# Properties predicted by machine learning for materials that may not exist

C22H24CoN4O8 (P-1) by ML-r2SCAN -> maximum ωLO(Γ) 3524 cm^-1
tetragonal PbF4(001) on tetragonal CuGaSe2(101) by ML-r2SCAN+rVV10 -> closest atomic contact across the interface 1.81 Å
Cl8 F2 O1 Sb4 (I4/mmm) by ML-r2SCAN+rVV10 -> mh* along c 6.3 m₀
B1 Cs1 F4 (Pnma) by ML-r2SCAN -> slope of Eg versus pressure 203 meV/GPa
Ga4 Ho3 (R-3) by ML-r2SCAN -> elastic constant C33 124 GPa
AgCuZnSiTe4 (I-4), Sr on Ag's site, in the growth that favours it most by ML-r2SCAN+rVV10 with HSE06 band edges (remark: further charges may be stable) -> charge-state +1 formation energy (EF at the VB maximum) 1.83 eV
Nb3 O24 P6 Sc1 (R3) by ML-r2SCAN -> phonon free energy at 200 K 84.2 meV/atom
La2 O13 Sb4 (C2/c) by ML-r2SCAN -> maximum ωLO(Γ) 803 cm^-1